Machine-learning estimates, not calculations

Fm3̄m Li₂O(111)/Fm3̄m HfO₂(111) interface by ML-estimated r2SCAN+rVV10 → work of separation 0.45 J/m²
Pm3̄m Ti₃AlN(100)/P4/mmm BaNb₇O₉(001) interface by ML-estimated r2SCAN+rVV10 → work of separation 2.99 J/m²
Pm3̄m NdHg(100)/F4̄3m BN(100) interface by ML-estimated r2SCAN+rVV10 (remark: this method failed a lab check: work of separation) → work of separation 3.99 J/m²
Pm3̄m LaPd₃(100)/F4̄3m YPtSb(100) interface by ML-estimated r2SCAN+rVV10 (remark: this method failed a lab check: work of separation) → work of separation 2.61 J/m²
Pm3̄m VIr₃(100)/C2/c BiVO₄(010) interface by ML-estimated r2SCAN+rVV10 (remark: this method failed a lab check: work of separation) → work of separation 2.5 J/m²
I4/mmm NbPd3(112) on I4/mcm CoSn2(100) by ML-estimated r2SCAN+rVV10 → work of separation 2.4 J/m²
P6̄m2 WC(101̄1)/I4₁md NbAs(101) interface by ML-estimated r2SCAN+rVV10 → work of separation 3.74 J/m²
Cmcm Pd₃S(110)/I4/mcm Pt₃Ge(112) interface by ML-estimated r2SCAN+rVV10 → work of separation 2.95 J/m²
Cmcm HfGe2(021) on P63/mmc Ti(0001) by ML-estimated r2SCAN+rVV10 → work of separation 3.75 J/m²
I4/mcm Ta₂Si(112)/Fm3̄m CaF₂(111) interface by ML-estimated r2SCAN+rVV10 (remark: this method failed a lab check: work of separation) → work of separation 0.79 J/m²
Nb(110) on Mo2N(100) (anti-anatase structure) by ML-estimated r2SCAN+rVV10 (remark: this method has passed no lab check, and failed one on pairs that react) → work of separation 4.1 J/m²
V(110) bonded to YB₆(111) (calcium hexaboride structure) by ML-estimated r2SCAN+rVV10 (remark: this method has passed no lab check, and failed one on pairs that react) → work of separation 4.05 J/m²
Cmcm TaB(010)/C2/c GdNbO₄(110) interface by ML-estimated r2SCAN+rVV10 (remark: this method failed a lab check: work of separation) → work of separation 2.01 J/m²
I4/mcm Nb5Si3(100) on Pm-3m TmTl(100) by ML-estimated r2SCAN+rVV10 → work of separation 3.12 J/m²
Fm3̄m LaH₂(111)/P3̄m1 TiTe₂(0001) interface by ML-estimated r2SCAN+rVV10 → work of separation 1.25 J/m²
Fm-3m VH2(111) on P-3m1 CaI2(0001) by ML-estimated r2SCAN+rVV10 (remark: this method failed a lab check: work of separation) → work of separation 0.22 J/m²
Pm3̄m NiAl(110)/R3̄m RbTbS₂(101̄4) interface by ML-estimated r2SCAN+rVV10 (remark: this method failed a lab check: work of separation) → work of separation 0.92 J/m²
C2/c MgGeO3(11-1) on Fm-3m Na2O(111) by ML-estimated r2SCAN+rVV10 → work of separation 1.26 J/m²
Pnma NiSi(001)/I4₁/a BaAu₂O₄(100) interface by ML-estimated r2SCAN+rVV10 (remark: this method failed a lab check: work of separation) → work of separation 3.55 J/m²
Fm-3m Co2FeSi(111) on Pm-3m LaSn3(110) by ML-estimated r2SCAN+rVV10 → work of separation 3.03 J/m²
P6₃/mmc Ta₃AlC₂(0001)/Pnma YAlO₃(001) interface by ML-estimated r2SCAN+rVV10 (remark: this method failed a lab check: work of separation) → work of separation 2.3 J/m²
P4₂/mnm Ti₂N(111)/Fdd2 Y₃Ge₅(011) interface by ML-estimated r2SCAN+rVV10 → work of separation 3.01 J/m²
Pbcn W2C(101) on Fm-3m SrF2(111) by ML-estimated r2SCAN+rVV10 (remark: this method failed a lab check: work of separation) → work of separation 0.95 J/m²
P4/nmm CaHCl(001)/I4̄2m NiSi₃P₄(100) interface by ML-estimated r2SCAN+rVV10 → work of separation 0.26 J/m²